CaHfGe2O7 (space group C2) by ML-HSE06 hybrid DFT => optical dielectric constant 3.22
AlAs0.8125Sb0.1875/Al0.375Ga0.625As interface, strained to InP (001) by ML-HSE06 + SOC (remark: this method failed a lab check) => barrier height for electrons going from AlAs0.8125Sb0.1875 to Al0.375Ga0.625As -0.09 eV
Co2P/AlGaN2(10-10) contact by ML-r2SCAN meta-GGA => interface energy E_int 2.07 J/m²
Tl(0001) deposited on SrF2(111) by ML-r2SCAN+rVV10 (remark: this method failed a lab check) => work of separation (WoS) 0.31 J/m²
NaTaO3/BaZr0.75Sn0.25O3 interface, strained to La0.5Bi0.5ScO3 (001) by an ML model of a dielectric-dependent hybrid + SOC (remark: this method failed a lab check) => barrier height for holes going from NaTaO3 to BaZr0.75Sn0.25O3 0.38 eV
AgFeIrO4 (space group Imma) by ML-r2SCAN+U => effective hole mass 2.15 m_0
YB2/diamond(111) contact by ML-r2SCAN with HSE06 band edges (remark: this method failed a lab check) => electron barrier height 4.23 eV
Mn5Si3/SiGe(100) contact by ML-r2SCAN with HSE06 band edges (remark: this method failed a lab check) => electron barrier height 0.67 eV
LiLaPdO3 (space group C2/m, monoclinic), at 300 K by ML-r2SCAN meta-GGA => isotopically pure lattice thermal conductivity 5.1 W/m·K
Zn2Mn3O8 (space group Pmn21, orthorhombic), at 300 K by ML-r2SCAN+U => isotopically pure lattice thermal conductivity 13.0 W/m·K
BiTa7O19 (space group P-6c2, hexagonal), Ta–Bi exchange defect, charge: 0 by ML-r2SCAN meta-GGA => antisite pair formation energy (nearby sites) 2.51 eV
InAs0.75P0.25/In0.25Ga0.75Sb on GaSb(001) by ML-HSE06 + SOC (remark: this method failed a lab check) => barrier height for electrons going from InAs0.75P0.25 to In0.25Ga0.75Sb 0.67 eV
BaMo2O2(As2O7)2 (space group P21/c, monoclinic), (001) face, from the bulk band edges by ML-r2SCAN+U => E_vac − E_VBM 7.98 eV
Sr6RuO8 (space group Fm-3m), neutral Sr vacancy, Sr-rich by ML-r2SCAN meta-GGA => formation energy E_f 4.55 eV
Ba(OH)F (space group Pnma, orthorhombic) by ML-r2SCAN meta-GGA => low-frequency dielectric constant 10.4
LiCa2BrO6 (space group Fm-3m, cubic) by ML-r2SCAN meta-GGA => estimated band gap 1.86 eV
CaIn2P2(10-10) on tetragonal BaTiO3(110) by ML-r2SCAN+rVV10 (remark: this method failed a lab check) => work of interfacial separation 0.74 J/m²
La2Ni6B (space group R-3m, rhombohedral) by ML-r2SCAN meta-GGA => E_f -0.28 eV atom⁻¹
AgCdGaSe3 (space group Cm, monoclinic), Cd on the Ag site by ML-HSE06 hybrid DFT (remark: further charges may be stable) => (0/+1) level relative to the valence band maximum 0.82 eV
Li3Fe3H4C3O14 (space group P-1, triclinic), (001) face by ML-r2SCAN+U => E_vac − E_VBM 5.36 eV
amorphous Se82Te18 by ML-r2SCAN+rVV10 (remark: a learned potential made the glass) => formation energy relative to the pure elements 0.10 eV atom⁻¹
BaRaDy4O8 (space group Pmc21, orthorhombic) by ML-r2SCAN meta-GGA (remark: 4f levels left out) => estimated band gap 3.79 eV
AgAu2TaTe4 (space group P-42m, tetragonal) by ML-r2SCAN+rVV10 (remark: without LO-TO splitting) => highest-frequency Γ mode without LO–TO splitting 202 cm⁻¹
MgNpUNb2O10 (space group P-1, triclinic) by ML-r2SCAN+U => bulk modulus B_0 133 GPa